README: all listed values are machine-learned estimates of what the stated method would give and should not be cited as calculations or measurements. Some random noise has been added.

For a pair made of substitutional Hf and a Ni interstitial in α-Ge, surrogate HSE06 gives the binding energy E_b (neutral defects, positive = bound) as 1.0 eV.
Entry for La on Si's site next to interstitial Li in diamond cubic Si (Fd-3m): surrogate HSE06 complex binding energy (positive = bound) for neutral pair from neutral constituents = about 1.88 eV.
As for the (P$_{\mathrm{O}}$ + Al$_{\mathrm{i}}$) complex in monoclinic hafnium zirconate (Pc, no. 7, ordered alloy structure), the E$_b$ (positive means attraction) for neutral pair from neutral constituents with surrogate HSE06 comes out at about 2.70 eV.
When a single Sc interstitial at an interface site in the ZrVSi/Si (110) stack (remark: an idealized interface) is treated with surrogate r2SCAN, the bulk-to-interface segregation energy is -1.9 eV.
Our surrogate HSE06 estimate of the binding energy Eb (energy released on pairing) for neutral defects for a chlorine–cobalt defect pair (Cl_Si–Co_i) in Si-I is 1.9 eV.
For reference, the surrogate HSE06 binding energy (positive if they attract) (between neutral defects) for the (C_i–S_O) defect complex in rutile germanium dioxide (P4_2/mnm, tetragonal) is about 0.6 eV.
Note that the surrogate HSE06 pair binding strength (energy by which the neutral pair lies below its separate neutral constituents) for W on the Te sublattice and the Ru adatom on neighbouring sites in 1L-MoTe2 is 1.45 eV.
For Sb on As's site next to interstitial Au in zinc-blende GaAs (F-43m), we find the surrogate HSE06 E_b (neutral pair from neutral constituents, energy cost of separating the pair) to be 0.0 eV.
The short answer is that the surrogate r2SCAN interface segregation energy (lowest-energy interface site minus semiconductor bulk site) for the S interstitial at the boundary between Si (110) and a film of SrSi (remark: an idealized interface) is -3.4 eV.
We report the surrogate HSE06 binding energy (positive if they attract) (between neutral defects) for the hydrogen interstitial next to the zinc interstitial (H_i–Zn_i) in zinc blende SiGe (an ordered alloy) as about 1.28 eV.
